Surrogate-model predictions for possibly hypothetical materials (not first-principles results)

Calculations on HfMn2SnO8 [P2/c] with ML-r²SCAN+U yield an effective mass of holes of 3.7 m₀.
With ML-r2SCAN, we obtain for monoclinic S5 Sm2 Th1 [C2, no. 5] an effective mass of holes of 0.92 m₀.